Rough figures, taken from calculations and perturbed at random

We ran approximate DFT-HSE06 on the C–As complex (C_Ga–As_N) in GaN (gallium nitride) (remark: As_N–C_Ga(+5) may not be converged; As_N–C_Ga can rearrange into a lower defect) and found that its binding energy (positive if they attract) (As_N(+1) + C_Ga(+2) + 2 h⁺ → As_N–C_Ga(+5)) is 2.22 eV. We ran approximate DFT-HSE06 on Al on Si's site next to C on Si's site in α-quartz SiO2 in P3221 and found that its transition level below conduction band (+1/0) is 7.22 eV. We ran approximate DFT-HSE06 on the Sc–N complex (Sc_Hf–N_O) in monoclinic HfZrO4 (HZO) in Pc, no. 7 (ordered alloy structure) and found that its binding energy (positive if they attract) (N_O(+3) + Sc_Hf(-1) → N_O–Sc_Hf(+2)) is 1.42 eV. We ran approximate DFT-HSE06 on the Cl–Sn complex (Cl_i–Sn_Si) in Si (silicon) (remark: Sn_Si–Cl_i(+1) is lower with its parts further apart) and found that its binding energy (positive if they attract) (Sn_Si(0) + Cl_i(+1) → Sn_Si–Cl_i(+1)) is 0.16 eV. We ran approximate DFT-HSE06 on the Zr–Zr complex (Zr_Al–Zr_Al) in alpha-alumina in R-3c, no. 167 and found that its binding energy (positive if they attract) (between neutral defects) is 1.62 eV. We ran approximate DFT-HSE06 on the O–Nb complex (O_i–Nb_Zr) in monoclinic zirconia (remark: Nb_Zr–O_i(+1) is lower with its parts further apart) and found that its binding energy (positive if they attract) (Nb_Zr(+1) + O_i(0) → Nb_Zr–O_i(+1)) is -0.46 eV. When Ta on Hf's site next to interstitial H in HfO2 in Pca21 is calculated with approximate DFT-HSE06 (remark: some electrons of Ta_Hf–H_i(-5) may be the host's own), the transition level above valence band (-3/-5) is 5.66 eV. We ran approximate DFT-HSE06 on Al on Si's site next to interstitial C in 4H-SiC in P63mc and found that its binding energy (positive if they attract) (Al_Si(-1) + C_i(-1) → Al_Si–C_i(-2)) is -0.42 eV. We ran approximate DFT-HSE06 on the Zn–As complex (Zn_Ga–As_Ga) in GaAs (gallium arsenide) and found that its binding energy (positive if they attract) (As_Ga(+1) + Zn_Ga(-1) → As_Ga–Zn_Ga(0)) is 0.32 eV. When the vacancy–Ca complex (v_La–Ca_La) in rhombohedral lanthanum aluminate is calculated with approximate DFT-HSE06 (remark: the host may rearrange around Ca_La–v_La(+1); a lower state of Ca_La–v_La(+1) may be missing), the binding energy (positive if they attract) (Ca_La(0) + v_La(+1) → Ca_La–v_La(+1)) is 1.93 eV. We ran approximate DFT-HSE06 on the vacancy–C complex (v_S–C_S) in 2H-molybdenum disulfide in P63/mmc, no. 194 and found that its binding energy (positive if they attract) (between neutral defects) is 1.84 eV. We ran approximate DFT-HSE06 on the vacancy–N complex (v_P–N_P) in GaP (gallium phosphide) (remark: N_P–v_P(-3) can rearrange into a lower defect; N_P–v_P can rearrange into a lower defect) and found that its transition level above valence band (-1/-3) is 1.78 eV. When In migration by the vacancy mechanism in W in Im-3m (bcc, on W's site, paired with a vacancy of W) is calculated with approximate DFT-r2SCAN, the migration barrier (in all three dimensions) is 1.94 eV. When the Y–Si complex (Y_La–Si_La) in hexagonal lanthanum oxide is calculated with approximate DFT-HSE06 (remark: Si_La–Y_La(-1) has rearranged away from the named sites; the host may rearrange around Si_La–Y_La(-1)), the transition level above valence band (+1/-1) is 4.68 eV. We ran approximate DFT-HSE06 on N on O's site next to N on O's site in rutile GeO2 in P42/mnm and found that its transition level above valence band (+3/+2) is 1.11 eV. We ran approximate DFT-r2SCAN on Ta diffusing interstitially in hexagonal Si3N4 (silicon nitride) in P63/m, no. 176 (β-phase, +2 charge state, unpaired electrons: 3) and found that its migration barrier (along [0 0 1]) is 1.69 eV. We ran approximate DFT-HSE06 on the S–S complex (S_N–S_N) in cubic boron nitride and found that its transition level above valence band (+2/0) is 5.03 eV. We ran approximate DFT-HSE06 on the Si–S complex (Si_Al–S_N) in AlN (aluminum nitride) (remark: at or just beyond a band edge in HSE06) and found that its transition level above valence band (0/-2) is 6.02 eV. When the Ga–Ag complex (Ga_Cd–Ag_Cd) in CdTe (cadmium telluride) is calculated with approximate DFT-HSE06, the binding energy (positive if they attract) (Ag_Cd(-1) + Ga_Cd(+1) → Ag_Cd–Ga_Cd(0)) is -0.13 eV. When the Li–Li complex (Li_Zn–Li_Zn) in monoclinic InGaZnO4 (IGZO) in P2/m, no. 10 (ordered alloy structure) is calculated with approximate DFT-HSE06 (remark: the host may rearrange around Li_Zn–Li_Zn(+1); a lower state of Li_Zn–Li_Zn(+1) may be missing; the host may rearrange around Li_Zn–Li_Zn(0)), the transition level above valence band (+1/0) is 0.01 eV. We ran approximate DFT-r2SCAN on diffusion of O-site C via O vacancies in cubic In2O3 (indium oxide) in Ia-3, no. 206 (bixbyite, neutral) (remark: r2SCAN's barrier changed by -0.36 eV from the smaller supercell to the larger, so it may not be converged in the cell's size) and found that its migration barrier (at least along [1 1 1]) is 1.92 eV. We ran approximate DFT-HSE06 on the vacancy–F complex (v_Hf–F_O) in hafnon (hafnium silicate) (remark: v_Hf(-4) may not be converged) and found that its binding energy (positive if they attract) (F_O(+1) + v_Hf(-4) → F_O–v_Hf(-3)) is 2.58 eV. When the H–As complex (H_i–As_Si) in zinc blende SiGe in F-43m, no. 216 (ordered alloy structure) is calculated with approximate DFT-HSE06 (remark: As_Si–H_i(0) can rearrange into a lower defect; As_Si–H_i can rearrange into a lower defect), the binding energy (positive if they attract) (Fermi level at the conduction band's bottom) is 0.28 eV. We ran approximate DFT-HSE06 on a Ga-on-Sb antisite defect (Ga_Sb) in GaSb (gallium antimonide) (remark: Ga_Sb(0) may not be converged; Ga_Sb(-1) may not be converged) and found that its transition level above valence band (0/-1) is 0.26 eV.